Estimates, from a fitted model

# ML-estimated band gap [eV]; ML-estimated Young's modulus [GPa]
Cu<sub>2</sub>Zn<sub>0.63</sub>Cd<sub>0.37</sub>SnS<sub>4</sub> = 1.4 73
CaAg<sub>2</sub>SiTe<sub>4</sub> = 1.2 31
Li<sub>2</sub>CdGe<sub>2</sub>O<sub>6</sub> = 4.5 110
Si<sub>2.99</sub>B<sub>0.01</sub>Os<sub>2</sub> = 1.0 310
Na0.9Li0.1CeSe2 = 2.2 55
potassium gadolinium dysprosium sulfide (KGd<sub>0.98</sub>Dy<sub>0.02</sub>S<sub>2</sub>) = 3.8 67
lanthanum erbium sulfide (LaEr<sub>3</sub>S<sub>6</sub>) = 2.3 90
iron silicide (Fe<sub>2</sub>Si<sub>3</sub>) = 0.57 300
barium yttrium oxide (Ba<sub>2</sub>Y<sub>5</sub>O<sub>12</sub>) = 4.4 160
Bi<sub>3</sub>AsO<sub>7</sub> = 3.0 80
K3ZrTl4Ga3Se10 = 1.8 31
thallium iron selenide (Tl<sub>2</sub>Fe<sub>3</sub>Se<sub>4</sub>) = 0.64 37
lutetium erbium vanadium oxide (Lu<sub>0.64</sub>Er<sub>0.36</sub>VO<sub>4</sub>) = 3.6 140
RuAs2O7 = 1.9 100
In<sub>0.53</sub>Ga<sub>0.37</sub>Al<sub>0.1</sub>As<sub>0.26</sub>P<sub>0.74</sub> = 1.8 100
LiInSe<sub>2</sub>O<sub>6</sub> = 4.9 60
KAl0.32Te1.68O6 = 2.1 120
BeSH<sub>2</sub>O<sub>4</sub> = 7.7 52
Nd<sub>2.7</sub>La<sub>0.3</sub>B<sub>5</sub>O<sub>12</sub> = 6.3 150
CaIr0.76Rh0.24O3 = 0.21 170
CdSe<sub>2</sub>(SP)<sub>2</sub> = 2.1 32
ordered TlTe<sub>0.5</sub>Se<sub>1.5</sub> = 1.1 28
magnesium indium gallium selenide (MgInGaSe<sub>4</sub>) = 2.6 46
cubic Si<sub>0.099</sub>Sn<sub>0.891</sub>In<sub>0.02</sub>Ga<sub>0.02</sub>Te (Fm-3m) = 0.33 51
RbScTe2 = 1.7 48
rhombohedral La<sub>6</sub>TeS<sub>12</sub> (R-3) = 2.3 78
K<sub>0.2</sub>Ag<sub>3.8</sub>HgSe<sub>4</sub>HO<sub>0.5</sub> = 1.1 28
Bi(ErS<sub>2</sub>)<sub>3</sub> = 1.5 90
CsTbCdS3 = 3.2 44
europium cesium sulfide (Eu<sub>0.96</sub>Cs<sub>0.04</sub>S) = 1.7 80
samarium copper potassium oxide (Sm<sub>2</sub>Cu<sub>0.9</sub>K<sub>0.1</sub>O<sub>4</sub>) = 1.9 180
LiGaGe<sub>3</sub>Se<sub>8</sub> = 2.4 39